Estimates, from a fitted model

For each compound: ML-estimated lattice thermal conductivity [W/(m K)]; ML-estimated volume per atom [Å³]; ML-estimated total thermal conductivity [W/(m K)]
Al0.8CuIn0.2Te2, 4.2 27.5 3.0
CaSr2Sb2, 1.4 36.3 1.7
Ta2HfTe4, 2.2 25.9 1.5
Ca0.178La0.712Ru4Sb12.02, 1.7 23.5 2.1
Yb0.94Ru3RhSb12.07, 1.5 23.3 1.6
Pt0.99Rh0.01As2, 19 17.66 15
YbSb2Ni2, 2.9 18.79 18
Sr5Ga2Sb6, 1.0 32.3 1.1
ScHg3Te5, 0.50 31.3 0.58
P4/nmm LaBi2Pt, 1.5 26.6 9
LaYbTe3, 1.3 32.7 0.8
SrZnBi2, 1.2 29.6 15
Ge0.99Hf0.002Ti0.018Te, 1.7 27.3 1.7
RuSn3, 1.8 21.5 6.8
CaKAs, 2.0 32.0 2.3
ScBPt2, 4.6 14.06 7.6
Te3PPd, 1.4 27.3 1.6
HfAs2 (hafnium diarsenide), 7.9 18.55 4.7
Al67Cu8.7W24.3, 6.8 15.02 16
As0.01Fe4La0.89Sb12.01, 1.5 22.4 1.8
I4/mmm LuZrP, 12 20.3 16
AgSe, 0.62 22.7 2.3
In2GeBi, 1.2 26.8 15
AlAuSn, 6.8 21.0 37
P-3m1 ZnHg2Sb2, 0.64 26.2 7.3
Cs8TiAs4, 0.38 40.9 0.45
Ge3Au8I3, 0.47 23.6 5.0